{"formula": "glassy Te-Ge-As-Sb (38 at.% Ge, 12 at.% As and 8 at.% Sb, balance Te)", "xc": "an ML model of a learned potential", "mass density (ρ) [g/cm3]": 5.4}
{"formula": "ScTeSb", "sg": "P4/nmm", "xc": "ML-r²SCAN+rVV10", "rigidity modulus [GPa]": 35}
{"formula": "Bi", "sg": "R-3m", "case": "dilute Nb solute", "xc": "ML-r²SCAN+rVV10", "solution enthalpy referenced to the pure solute element [eV]": 2.6}
{"formula": "C4H13Br2N5O2", "sg": "C2/c", "xc": "ML-r²SCAN+rVV10", "predicted energy gap [eV]": 4.3}
{"formula": "MnNi2Pt9", "sg": "P4/mmm", "xc": "ML-DFT (r2SCAN)", "rigidity modulus [GPa]": 87}
{"formula": "Ba2Ni7AlHf3", "sg": "I-4m2", "xc": "ML-DFT (r2SCAN)", "predicted energy gap [eV]": 0.0}
{"formula": "tetragonal HfH2(101) deposited on monoclinic Y2Si2O7(110)", "xc": "ML-r²SCAN+rVV10 with HSE06 band edges", "remark": "this method failed a lab check", "n-type Schottky barrier height [eV]": 1.7}
{"formula": "YRh4Ga3", "sg": "P4/mmm", "case": "(001)-oriented surface", "xc": "ML-RPBE", "RPBE-calculated sulfur adsorption energy ΔE_S* [eV]": -1.9}
{"formula": "CsRbCr2Se4O12", "sg": "P-1", "case": "(01-1)-oriented surface", "xc": "ML-r²SCAN+U", "γ_surf [J m-2]": 0.4}
{"formula": "1L MoS2 supported on VSe2", "xc": "ML-r²SCAN+rVV10", "work of separation without relaxation [J m-2]": 0.3}
{"formula": "HfRhSi", "sg": "Pnma", "xc": "ML-DFT (r2SCAN)", "predicted energy gap [eV]": 0.0}
{"formula": "LaRhZn2", "sg": "Pmmn", "xc": "ML-DFT (r2SCAN)", "rigidity modulus [GPa]": 24}
{"formula": "ZrO2(−111) (baddeleyite type) covered by CuZn(110)", "xc": "ML-r²SCAN+rVV10", "remark": "this method failed a lab check", "work of separation W_sep [J m-2]": 0.9}
{"formula": "glassy tellurium bismuth aluminum oxide (Te0.65Bi0.18Al0.17O1.825)", "xc": "ML-DFT (r2SCAN)", "remark": "a learned potential made the glass", "static relative permittivity": 19}
{"formula": "Pb4Sb4O13", "sg": "F-43m", "case": "V(O)^{0}, O-rich limit", "xc": "ML-DFT (r2SCAN)", "E_f [eV]": 1.8}
{"formula": "CsAm(SO4)2", "sg": "P-1", "xc": "ML-DFT (r2SCAN)", "hole effective mass m_h* [m_e]": 28}
{"formula": "Rb2PdSe16", "sg": "P-4b2", "xc": "ML-r²SCAN+rVV10", "predicted energy gap [eV]": 1.0}
{"formula": "Y2BiAs", "sg": "P2/m", "xc": "ML-hybrid DFT (HSE06)", "predicted energy gap [eV]": 0.0}
{"formula": "AlAs0.5Sb0.5/InAs0.5625P0.4375 interface on InP(001)", "xc": "ML-HSE06+SOC", "remark": "this method failed a lab check", "E_v(AlAs0.5Sb0.5) - E_v(InAs0.5625P0.4375) [eV]": 0.1}
{"formula": "Cs2ErInBr6", "sg": "Fm-3m", "xc": "ML-r²SCAN+rVV10", "hole effective mass m_h* [m_e]": 0.6}
{"formula": "USiTe", "sg": "P4/nmm", "xc": "ML-r²SCAN+rVV10", "unscreened plasma frequency [eV]": 2.1}
{"formula": "Tc2GaAlSi2", "sg": "P4mm", "xc": "ML-DFT (r2SCAN)", "bulk modulus K [GPa]": 209}
{"formula": "Rb2SiF6", "sg": "P-3m1", "case": "(0001) surface", "xc": "ML-r²SCAN+rVV10", "ionisation energy [eV]": 7.9}
{"formula": "Ba2PtP", "sg": "R-3m", "xc": "ML-hybrid DFT (HSE06)", "predicted energy gap [eV]": 0.0}